Estimates for ideal, clean interfaces

When NbB (010) on GaAs (110) is calculated with estimated r2SCAN+rVV10 (remark: this method failed a lab check: work of separation), the separation work is 2.9 J/m^2. When YPd₃ (111) on Cs₂O (0001) is calculated with estimated r2SCAN+rVV10 (remark: this method failed a lab check: work of separation), the separation work is 0.6 J/m^2. We ran estimated r2SCAN+rVV10 on I4/mcm Hf2Si(101) on I4/mmm VNi3(001) and found that its separation work is 4.1 J/m^2. We ran estimated r2SCAN+rVV10 on Ta₂GaC (0001) on TaSi₂ (0001) and found that its separation work is 5.2 J/m^2.